{"compound": "Ca2MgO3", "space_group": "Immm", "method": "ML-r2SCAN", "Tr(κL)/3 of the isotopically pure material at 300 K (BTE, r2SCAN functional) [W/m-K]": 8.7}
{"compound": "Ru3TiO6", "space_group": "R3", "system": "Ru and Ti on each other's sites, charge: 0", "method": "ML-r2SCAN", "E_f (close antisite pair) [eV]": 0.07}
{"compound": "glassy Ga31Se4S65", "method": "ML-r2SCAN with HSE06's shift", "remark": "a learned potential made the glass; this method failed a lab check", "estimated Tauc-plot optical bandgap [eV]": 2.21}
{"compound": "glassy 40.2SnO2-27.2ZrO2-23.9ZnO-8.7In2O3 (mol%)", "method": "ML-r2SCAN+rVV10", "remark": "a learned potential made the glass", "mass density [g cm⁻³]": 6.17}